{"compound": "K1 Nd1 S2", "space_group": "R-3m, No. 166", "method": "ML-DFT-HSE06", "remark": "4f levels left out", "predicted VBM–CBM gap [eV]": 3.13}
{"compound": "Ce1 Gd1 Ge6 Li36 S18", "space_group": "R-3m, No. 166", "method": "ML-DFT-r2SCAN", "hole effective mass [mₑ]": 1.20}
{"compound": "La1 S4 Sb1", "space_group": "R-3m, No. 166", "method": "ML-r²SCAN+rVV10", "ΔH_f [eV per atom]": -0.99}
{"compound": "amorphous Ge58Co19Te15Ta8 oxide", "method": "ML-r²SCAN+rVV10", "remark": "a learned potential made the glass", "elastic modulus [GPa]": 56}
{"compound": "Sc3Fe3Os8Pa2", "space_group": "Pm-3m", "method": "ML-r²SCAN+rVV10", "predicted VBM–CBM gap [eV]": 0.00}
{"compound": "orthorhombic TiGe2 (001)/rhombohedral Al2O3 (0001), lattice match 2", "method": "ML-r²SCAN+rVV10", "remark": "this method failed a lab check", "ideal work of separation (W_sep) [J m⁻²]": 1.29}
{"compound": "WBe5", "space_group": "P6322", "method": "ML-DFT-r2SCAN", "resistivity ρ at 300 K [micro-ohm cm]": 15.3}
{"compound": "As1 Ca15 S4 Sb3 Se17(001) slab", "space_group": "P-4, No. 81", "method": "ML-DFT-r2SCAN", "ionisation energy [eV]": 5.14}
{"compound": "BAs (110) covered by YZn3", "method": "ML-DFT-r2SCAN", "interfacial energy [J m⁻²]": 0.32}
{"compound": "UCl3·6H2O", "space_group": "P2/c, No. 13", "method": "ML-r²SCANh", "static dielectric constant": 6.8}
{"compound": "amorphous yttrium phosphorus oxynitride (P/(Y+P) = 0.08, N/(N+O) = 0.1)", "method": "ML-r²SCAN with HSE06's shift", "remark": "a learned potential made the glass; this method failed a lab check", "predicted E_Tauc [eV]": 3.99}
{"compound": "C1 Cu2 Sb1(0001) slab", "space_group": "P63/mmc, No. 194", "method": "ML-DFT-r2SCAN", "hydrogen adsorption energy calculated with the r²SCAN functional [eV]": 0.00}
{"compound": "(NO2)7Sb8(AsO2)F48", "space_group": "Immm", "method": "ML-DFT-HSE06", "predicted VBM–CBM gap [eV]": 5.37}
{"compound": "TeO2", "space_group": "C2/c", "system": "Al on Te's site, in the growth that favours it most", "method": "ML-r²SCAN+rVV10 with HSE06 band edges", "remark": "further charges may be stable", "midgap formation energy [eV]": 2.16}
{"compound": "a-Ga0.6Sc0.4O1.5 gate dielectric on 4H-SiC", "method": "ML-r²SCAN with hybrid band edges", "remark": "a learned potential made the glass; this method failed a lab check", "conduction-edge offset (Ga0.6Sc0.4O1.5 relative to 4H-SiC) [eV]": -0.19}
{"compound": "a-Zn0.69B0.31O1.15", "method": "ML-DFT-r2SCAN", "remark": "a learned potential made the glass", "dielectric constant κ (static)": 9.8}